# A fitted model's guesses (not first-principles results)

[ML-DFT (r2SCAN)] Al₂SeSF₂ (P4mm): vibrational free energy (50 K) = 53 meV/atom